Machine-learning estimates, not calculations

calcium fluoride (space group Fm-3m), fluorine-site nitrogen next to fluorine-site silicon by surrogate HSE -> complex binding energy for N(F)′′ + Si(F)′′ ⇌ (N(F)–Si(F))′′′′ (energy released on pairing) -1.13 eV
4H-silicon carbide (space group P63mc), carbon-site arsenic next to the nitrogen interstitial by ML-predicted HSE -> complex binding energy for n-type limit, EF = Ec (energy released on pairing) 0.38 eV
cubic Y2O3 (space group Ia-3), Mo on Y's site next to Sn on Y's site by ML-estimated HSE -> complex binding energy for Mo(Y)′ + Sn(Y)′ ⇌ (Mo(Y)–Sn(Y))′′ (energy released on pairing) 0.39 eV
α-alumina (space group R-3c), oxygen-site fluorine next to aluminum-site tin by ML-estimated HSE -> complex binding energy for EF = Ev + Eg/2 (energy released on pairing) -0.59 eV